Estimated by a model fitted to DFT

Q: What does ML-r²SCAN+rVV10 give for a Pt(111) coating on OsB2(110) (remark: this method has passed no lab check, and failed one on pairs that react)?
A: The work of separation W_sep is 4.14 J/m².

Q: What does ML-r²SCAN+rVV10 give for a K(110) coating on B-terminated MgB2(10−14) (remark: this method has passed no lab check, and failed one on pairs that react)?
A: The work of separation W_sep is 1.01 J/m².

Task: estimate the ML-r²SCAN+rVV10 result for a Co(0001) coating on Mo-terminated Mo3Si(110) (remark: this method has passed no lab check, and failed one on pairs that react).
Answer: work of separation W_sep 4.44 J/m²

Q: What does ML-r²SCAN+rVV10 give for a tetragonal VNi3(101)/hexagonal Re(0001) junction?
A: The work of separation W_sep is 5.29 J/m².

Q: What does ML-r²SCAN+rVV10 give for a cubic BaMoO3(100)/tetragonal TiAl(110) junction?
A: The work of separation W_sep is 3.54 J/m².

Task: estimate the ML-r²SCAN+rVV10 result for P4/mbm V3B2(201) on Cmcm CaAg(001).
Answer: work of separation W_sep 2.29 J/m²

Task: estimate the ML-r²SCAN+rVV10 result for Fd-3m ZrMo2(111) on P-3m1 MgI2(0001) (remark: this method failed a lab check: work of separation).
Answer: work of separation W_sep 0.6 J/m²

Task: estimate the ML-r²SCAN+rVV10 result for Cmce Ga(001) on P4/mmm TaRu(101).
Answer: work of separation W_sep 3.05 J/m²

Task: estimate the ML-r²SCAN+rVV10 result for Pbcn FeAl3Si2(001) on Fm-3m Pd(100).
Answer: work of separation W_sep 4.9 J/m²

Q: What does ML-r²SCAN+rVV10 give for a cubic AlP(110)/monoclinic HfSe3(001) junction?
A: The work of separation W_sep is 0.36 J/m².

Task: estimate the ML-r²SCAN+rVV10 result for a tetragonal ZrAl3(001)/cubic SrTl(110) junction.
Answer: work of separation W_sep 1.68 J/m²

Task: estimate the ML-r²SCAN+rVV10 result for a rosiaite-type PbSb2O6(10-11)/trigonal Er2O2Se(0001) junction.
Answer: work of separation W_sep 1.35 J/m²